# Neural-network predictions for real and hypothetical materials

When Cs5AsP4S12 (P42/m) is calculated with ML-r2SCAN+rVV10 shifted to the HSE06 gap, the refractive index extrapolated to infinite wavelength is 2.1.

We ran ML-r2SCAN shifted to the HSE06 gap on ordered Ge0.0625Si0.9375F4 (P-43m) and found that its refractive index extrapolated to infinite wavelength is 1.37.

When AgGeSbO5 (C2/c) is calculated with ML-r2SCAN shifted to the HSE06 gap, the refractive index extrapolated to infinite wavelength is 1.9.

We ran ML-r2SCAN+rVV10 shifted to the HSE06 gap on C14H20CoFFeOSn (P-1) and found that its refractive index extrapolated to infinite wavelength is 1.8.

We ran ML-r2SCAN+U shifted to the HSE06 gap on La2Y4HfO9 (P63/mmc) and found that its refractive index extrapolated to infinite wavelength is 2.5.

We ran ML-r2SCAN shifted to the HSE06 gap on Sr5ZnGa6S15 (Ama2) and found that its refractive index extrapolated to infinite wavelength is 2.2.

We ran ML-r2SCAN shifted to the HSE06 gap on K3YGe3O9 (Pmn21) and found that its refractive index extrapolated to infinite wavelength is 1.7.

When Er2Cu(SeO4)2(TeO3)2 (P-1) is calculated with ML-r2SCAN shifted to the HSE06 gap, the refractive index extrapolated to infinite wavelength is 1.8.

When TbW2SbO9 (P31m) is calculated with ML-r2SCAN shifted to the HSE06 gap, the refractive index extrapolated to infinite wavelength is 2.0.

When LiCaBrCl2 (Pmn21) is calculated with ML-r2SCAN shifted to the HSE06 gap with spin–orbit coupling, the refractive index extrapolated to infinite wavelength is 1.7.

We ran ML-r2SCAN+rVV10 shifted to the HSE06 gap on Rb2AgP (Cmcm) and found that its refractive index extrapolated to infinite wavelength is 2.5.

When Sr4CaMgPbCl14 (R-3m) is calculated with ML-r2SCAN+rVV10 shifted to the HSE06 gap, the refractive index extrapolated to infinite wavelength is 1.7.

When Ag(SO4)P (C2/c) is calculated with ML-r2SCAN+U shifted to the HSE06 gap, the refractive index extrapolated to infinite wavelength is 1.7.

We ran ML-r2SCAN+rVV10 shifted to the HSE06 gap on K2CaThSe4 (P2/m) and found that its refractive index extrapolated to infinite wavelength is 2.2.

When ordered Rb0.8K0.2F (I4) is calculated with ML-r2SCAN shifted to the HSE06 gap with spin–orbit coupling, the refractive index extrapolated to infinite wavelength is 1.42.

When HfSi3PoTe16 (P-1) is calculated with ML-r2SCAN+rVV10 shifted to the HSE06 gap, the refractive index extrapolated to infinite wavelength is 3.8.

When Li5Co2S4Br (I4mm) is calculated with ML-r2SCAN shifted to the HSE06 gap, the refractive index extrapolated to infinite wavelength is 2.1.

We ran ML-r2SCAN shifted to the HSE06 gap on BaSr2MnSi2O8 (P-3m1) and found that its refractive index extrapolated to infinite wavelength is 1.8.

When Ba2Y2(B2O5)(BO3)2 (C2/c) is calculated with ML-r2SCAN shifted to the HSE06 gap, the refractive index extrapolated to infinite wavelength is 1.7.

When SiSn3PoTe3Se16 (P-1) is calculated with ML-r2SCAN+rVV10 shifted to the HSE06 gap, the refractive index extrapolated to infinite wavelength is 3.3.

We ran ML-r2SCAN shifted to the HSE06 gap on Na5Co2Te4Br (I4mm) and found that its refractive index extrapolated to infinite wavelength is 2.3.

We ran ML-r2SCAN shifted to the HSE06 gap on K2GeTe3O12 (C2/m) and found that its refractive index extrapolated to infinite wavelength is 1.8.

When YCuS2 (P21/c) is calculated with ML-r2SCAN shifted to the HSE06 gap, the refractive index extrapolated to infinite wavelength is 2.7.

When C4H18CaCl2O8 (C2/c) is calculated with ML-r2SCAN+rVV10 shifted to the HSE06 gap, the refractive index extrapolated to infinite wavelength is 1.55.